A machine-learned model estimated all of the following values to approximate the stated functional; they are not calculations or measurements. Some random noise has been added.

Question: For the Ti-Li pair (Ti_Ge–Li_i) in α-germanium, what is the complex binding energy for neutral pair from neutral constituents (isolated defects minus complex) in ML-HSE06? Answer: about 1.1 eV.
In this work, the binding energy (positive if they attract) (between neutral defects) for Ge on Si's site next to Mo on Si's site in diamond cubic Si (Fd-3m) at the ML-HSE06 level is 0.1 eV.
For a system consisting of the Co interstitial added to a vacant site bordered by three Al in substitutional positions in silicon-I (remark: all defects neutral), the ML-HSE06 interstitial-to-cluster binding energy is 2.4 eV.
This section concerns interstitial vanadium added to a vacancy with three In on neighbouring lattice sites in diamond-cubic germanium (Fd-3m, No. 227) (remark: all defects neutral), whose stepwise interstitial binding energy in ML-HSE06 is 2.2 eV.
The ML-HSE06 binding energy (positive if they attract) (between neutral defects) for the Ru-Mn pair (Ru_Si–Mnᵢ) in zinc-blende SiGe (F4̄3m, ordered alloy) is about 1.3 eV.
Checked the ML-HSE06 binding energy (neutral defects, positive = bound) for Mn on Si's site next to P on Si's site in zinc-blende SiGe (F-43m, an ordered alloy) and got 1.9 eV.
In ML-HSE06, the association energy (neutral pair from neutral constituents, positive means attraction) associated with Na(i)–Ca(Si) in Si-I is 2.2 eV.
For a dopant-vacancy complex of composition As2V in Si with an extra Co atom between lattice sites attached, ML-HSE06 gives the trapping energy (energy released when the neutral cluster binds one more neutral interstitial) as 3.2 eV.
Checked the ML-HSE06 pair binding energy for neutral pair from neutral constituents (positive = bound) for Re on Si's site next to interstitial Al in zinc-blende SiGe (F-43m, an ordered alloy) and got 2.91 eV.
The ML-HSE06 data give the complex binding energy for neutral defects (positive if bound) for Zr on Si's site next to interstitial Li in diamond cubic Si (Fd-3m) as 0.8 eV.
The ML-HSE06 result for the binding energy of the complex (energy released on pairing) for neutral defects of the N_Si–In_Ge pair in zinc-blende Si0.5Ge0.5 (F-43m, chemically ordered alloy) is 1.8 eV.
As for the Sc_{Ge}–Au_{Si} complex in zinc-blende SiGe (an ordered alloy), the binding energy of the complex for neutral pair from neutral constituents (energy cost of separating the pair) with ML-HSE06 comes out at 1.6 eV.
Entry for a vacancy of Ge next to Zr on Ge's site in zinc-blende SiGe (F-43m, an ordered alloy): ML-HSE06 pair binding energy for neutral pair from neutral constituents (> 0 is attractive) = 2.76 eV.
